Machine-learning estimates, not calculations

Calculations on arsenic on the carbon site next to ruthenium substituting for carbon in diamond with ML-estimated HSE06 yield a binding energy of the pair in charge state +2 of -1.18 eV.
With ML-r2SCAN, we obtain for diffusing Ti interstitials carrying total charge +1 in ZrO2 (tetragonal) a migration barrier of 2.16 eV.